Neither calculated nor measured, every value below is a machine-learned model's estimate of what the named method would find. Some random noise has been added.

If ML-estimated r2SCAN is used for Nb(110) bonded to LiTaO3(10-10) (lithium niobate structure) with B at a dose of 1.2e15 cm^-2 in between (remark: not checked against measurements), the resulting relaxed film-substrate work of separation is 1.24 J/m².
Checked the ML-estimated r2SCAN+rVV10 relaxed work of adhesion for the Cu3Au(111)/MgO(001) (rock salt structure) interface after the addition of a sheet density of 3.0e14 S atoms per cm² (remark: this method failed a lab check: a work of adhesion's change between two substrates) and got about 0.5 J/m².
Within ML-estimated r2SCAN+rVV10, the relaxed work of separation (impurity left on the energetically preferred surface) for the Cr(110)/YOF(0001) (rhombohedral oxyfluoride structure) interface with 3.0 Cl atoms per square nanometre (remark: this method failed a lab check: a work of adhesion's change between two substrates) comes to 0.29 J/m2.
Entry for the Pt(111)/rutile-type TiO2(110) junction incorporating P at an areal density of 7.8 nm^-2 (remark: not checked against measurements): ML-estimated r2SCAN relaxed interfacial work of separation = 0.6 J/m².
ML-estimated r2SCAN work of separation for the TiAl(101)/Al-ended 211 MAX-type V2AlC(0001) interface after the addition of 6.0e14 atoms/cm² of F (remark: not checked against measurements): 0.8 J/m2.
Within the ML-estimated r2SCAN approximation, the film-substrate work of separation (including relaxation, with the impurity remaining on the surface where it is more stable) for the Cu3Au(111)/rock salt-type MgO(001) interface after the addition of Ti impurities at 9.8e14 cm⁻² (remark: not checked against measurements) takes the value 1.7 J/m2.
The ML-estimated r2SCAN value of the work of separation (relaxed separated slabs minus the joined interface, per unit area, with the impurity on its preferred side) for the Zn(0001)/Ti-ended 211 MAX-type Ti2AlC(0001) stack with 8.9 Cl atoms per square nanometre between the layers (remark: not checked against measurements) is about 0.0 J/m².
If you need the relaxed work of separation for Pd(111) on anti-CdI2-type Ta2C(01-12) with C at a dose of 1.3e15 cm^-2 where the two meet (remark: this method has passed no lab check, and failed one on pairs that react), ML-estimated r2SCAN+rVV10 gives 2.6 J/m2.
With exchange and correlation described by ML-estimated r2SCAN+rVV10, the separation energy per unit area (after relaxation, impurity kept on the side that minimizes the energy) for the Au(111)/Mo-ended CuAl2-type Mo2B(001) interface with O at 13.1 atoms per nm² (remark: this method has passed no lab check, and failed one on pairs that react) is 0.6 J/m2.
Here the relaxed separation work (lower of the values for leaving the impurity on the film or on the substrate) for the Na(110)/OsB2(110) (ruthenium diboride structure) stack with 9.0 C atoms per square nanometre between the layers (remark: this method has passed no lab check, and failed one on pairs that react) is given by ML-estimated r2SCAN+rVV10 as about 1.3 J/m2.
The value we adopt for the ML-estimated r2SCAN+rVV10 interfacial work of separation (both surfaces relaxed, impurity retained by the one that binds it more strongly) of an interface holding F at a dose of 1.2e15 cm^-2 between CuAu(101) and Cu2O(111) (cuprite structure) (remark: this method failed a lab check: a work of adhesion's change between two substrates) is 1.5 J/m2.
Entry for rock salt-type TiN(110) coated with Co(0001), with B impurities at 4.8e14 cm⁻² at the boundary (remark: not checked against measurements): ML-estimated r2SCAN relaxed work of separation (impurity left on the energetically preferred surface) = about 4.30 J/m².
